Machine-learning estimates, not calculations

## orthorhombic Pd$_{3}$S(001)/rutile IrO$_{2}$(110) interface
ML-r2SCAN+rVV10 results
ideal work of separation: 1.87 J m⁻²